Machine-learning estimates, not calculations

MnPt (101) [P4/mmm] covered by In (001) [I4/mmm] was studied in estimated r2SCAN+rVV10, where its W_sep equals 2.09 J/m^2. BaWO4 (001) [I41/a] covered by Gd3BiO3 (100) [C2/m] was studied in estimated r2SCAN+rVV10, where its W_sep equals 0.84 J/m^2.